Surrogate-model predictions

According to estimated r2SCAN+rVV10, orthorhombic Ag₂O₃ (010)/rhombohedral CdCN₂ (011̄2) has an ideal work of separation (W_sep) of 1.82 J/m².
At the estimated r2SCAN+rVV10 level, tetragonal TiAl₃ (101)/TiSi₂ (111) (Fddd) shows an ideal work of separation (W_sep) of 3.09 J/m².
At the estimated r2SCAN+rVV10 level, cubic Fe (110)/tetragonal Cr₅B₃ (101) shows an ideal work of separation (W_sep) of 5.41 J/m².
At the estimated r2SCAN+rVV10 level, Cmcm ZrSi(010) on Pca21 ZrO2(100) (remark: this method failed a lab check: work of separation) shows an ideal work of separation (W_sep) of 1.65 J/m².